Machine-learning estimates, not calculations

1. cubic Pd16S7(110)/MAX-phase Ti2AlN(0001) stack: ML-r2SCAN+rVV10 work of separation W_sep 4.7 J/m²
2. orthorhombic RuB2(110)/γ-AgI(110) stack: ML-r2SCAN+rVV10 (remark: this method failed a lab check: work of separation) work of separation W_sep 1 J/m²
3. β-Ta2N(0001)/orthorhombic TlI(010) stack: ML-r2SCAN+rVV10 (remark: this method failed a lab check: work of separation) work of separation W_sep 1.2 J/m²
4. monoclinic ZrTe3(10-1)/AlB2-type YSi2(10-11) stack: ML-r2SCAN+rVV10 work of separation W_sep 1 J/m²